Neural-network predictions:

Calculations on an aluminum phosphide (110)/Ba2ZnAs2(010) stack with ML-r2SCAN+rVV10 (remark: this method failed a lab check) yield a work of separation of 0.68 J/m².

With ML-r²SCAN, we obtain for C3 Sr1 in Pnnm a formation energy of -0.08 eV per atom.

With ML-r²SCAN, we obtain for an Ag1 Al2 Mn1(010) slab in Pmm2 a work function of 4.43 eV.

With ML-r2SCAN+rVV10, we obtain for tungsten monoboride (110) with a sodium(110) overlayer (remark: this method failed a lab check) a work of separation of 1.43 J/m².

With ML-r2SCAN with HSE06 band edges, we obtain for VB2 on GaN(0001) (remark: this method failed a lab check) an electron barrier of 1.34 eV.

With ML-r²SCAN, we obtain for Pt4 Rh3 Si2 Sn4 Y2 in C2/m (remark: without LO-TO splitting) a highest zone-center phonon of 386 cm⁻¹.

With ML-r2SCAN+rVV10, we obtain for B10 Br4 Cu1 H8 N2 in P-1 a hole mass of 8.6 m_e.

Calculations on P1 Sb1 Sr3 in Pnma with ML-r2SCAN and r2SCAN+rVV10 yield a static dielectric constant of 16.1.

With ML-r²SCAN, we obtain for amorphous Co42B30Ir28 (remark: a learned potential made the glass) a formation energy of -0.03 eV/atom.

Calculations on V_Si in Ba3 Po6 Si2 in R-3c with ML-r2SCAN with HSE06 band edges (remark: further charges may be stable) yield a transition level above valence band (+1/0) of 0.42 eV.

With an ML model of a dielectric-dependent hybrid with spin–orbit coupling, we obtain for a SrGe0.25Sn0.75O3/SrTi0.25Zr0.75O3 heterostructure on LaYO3(001) (remark: this method failed a lab check) an electron barrier from the first layer into the second of 1.40 eV.

Calculations on Nb3Lu on amorphous SiO2 with ML-r²SCAN (remark: a learned potential made the glass; this method failed a lab check) yield an effective work function of 3.46 eV.

With ML-r²SCAN, we obtain for non-crystalline Hf0.75Te0.14Si0.11O2 (remark: a learned potential made the glass) a static dielectric constant of 16.3.

Calculations on Ta3Sn on In2AsP(001) with ML-r2SCAN with HSE06 band edges (remark: this method failed a lab check) yield an electron barrier of 0.03 eV.

Calculations on Sr6AsSe4 in Cmcm with ML-HSE yield an estimated band gap of 0.00 eV.

With ML-r²SCAN, we obtain for amorphous Si52Al48 oxynitride with 33% N (remark: a learned potential made the glass) a static dielectric constant of 7.5.

With ML-r²SCAN, we obtain for a Fe1 Ru1 Zn2(112) slab in P-4m2 a surface energy of 1.61 J/m².

With ML-r2SCAN+rVV10, we obtain for H4 I3 In1 N1 in Pmm2 a shear modulus of 6.2 GPa.

With ML-HSE, we obtain for Ca2VSiB5O14 in P21/c a formation energy of -2.72 eV per atom.

With ML-r2SCAN+rVV10, we obtain for Fe(110) on TiN(001) (rock salt structure) (remark: this method failed a lab check) a work of separation of 2.73 J/m².

Calculations on non-crystalline P0.63Ta0.31Bi0.06O2.44 with ML-r2SCAN+rVV10 (remark: a learned potential made the glass) yield a formation energy of -2.47 eV/atom.

Calculations on a P2 S5 Te1(110) slab in Cmcm with ML-r2SCAN+rVV10 yield an ionization energy of 5.88 eV.

With ML-r²SCAN, we obtain for Nb1 Pd2 Sc3 Sn3 in P-62m a shear modulus of 49 GPa.

With ML-r2SCAN+rVV10, we obtain for N1 Ra1 Sn1 Sr2 in P4/mmm an estimated band gap of 0.00 eV.

With ML-G0W0 with spin-orbit coupling, we obtain for F3 Ga1 O4 Se2 in C2/c an estimated band gap of 6.91 eV.

With ML-r2SCAN+rVV10, we obtain for bilayer GaGeS (remark: this method failed a lab check) a work of separation of 0.253 J/m².

With ML-HSE, we obtain for Al11 Cd2 O23 Ru3 in I-4 an estimated band gap of 1.75 eV.

Calculations on the cobalt disilicide (110)–1L-ZrNCl interface with ML-r2SCAN+rVV10 with HSE06 band edges (remark: this method failed a lab check) yield an electron barrier of 0.34 eV.

Calculations on LuZn2Al2Ge2 in P-3m1 with ML-r²SCAN yield a phonon-limited resistivity at 300 K of 16.5 μΩ cm.

With ML-HSE, we obtain for Cu1 O2 Pt1 in Cmme an electronic permittivity of 6.81.

Calculations on a Fe7 Mn14 O36 Tl3(010) slab in P21 with ML-RPBE yield an adsorption energy of CO by RPBE of -0.42 eV.

With an ML model of a dielectric-dependent hybrid with spin–orbit coupling, we obtain for a barium stannate/strontium titanate heterostructure on LaInO3(001) (remark: this method failed a lab check) a hole barrier from the first layer into the second of -0.85 eV.